rhombohedral Ag4Ru4O13 (R-3m)
functional: ML-DFT (r2SCAN)
modulus of rigidity (G): 75 GPa

film of Sc3In on AlN(10-10)
functional: ML-r²SCAN with HSE06 band edges
remark: this method failed a lab check
n-type Schottky barrier: 2.37 eV